Throughout this document, values are a machine-learned model's estimates of what the named functional would produce, not calculations or measurements. Some random noise has been added.

Going by ML-predicted HSE06, the total cluster binding energy for the vacancy-centred InSb2V cluster in germanium (remark: all defects neutral) should be 3.9 eV.
Next is Te on the Ge sublattice adjacent to H on the Ge sublattice in Ge (Fd-3m), where ML-predicted HSE06 puts the neutral-pair binding energy (positive when the pair is more stable than its separate neutral parts) at 2.4 eV.
For the neutral-pair binding energy (positive when the pair is more stable than its separate neutral parts) of Bi at a site normally held by Ge and an interstitial Pt atom in adjacent positions in the SiGe, ordered as zinc blende (the real alloy is random) lattice, ML-predicted HSE06 yields about 0.5 eV.
The ML-predicted HSE06 number for the interstitial binding energy (relative to the existing neutral cluster and a distant neutral interstitial, positive if bound) of the complex formed when a single B interstitial joins the BeV cluster in silicon is 5.8 eV.
Estimated neutral-pair binding energy for the first-neighbour pair formed by substitutional Re and C on the Si sublattice in Si (Fd-3m) (ML-predicted HSE06): 1.0 eV.
Note that the ML-predicted HSE06 association energy (energy released on pairing, with all species neutral) for the nearest-neighbour configuration of Sn on the Ge sublattice and La on the Ge sublattice in germanium is about 0.50 eV.
ML-predicted HSE06 | Co substituting for Ge as a nearest neighbour of the Cr-on-Ge substitution in SiGe | complex binding energy (sum of the two neutral formation energies minus that of the neutral pair) | 0.6 eV
Here the neutral-pair binding energy (positive when the pair is more stable than its separate neutral parts) for a defect pair in SiGe, ordered as zinc blende (the real alloy is random) with Cu on the Ge sublattice next to substitutional Br on the Ge site is given by ML-predicted HSE06 as 2.09 eV.
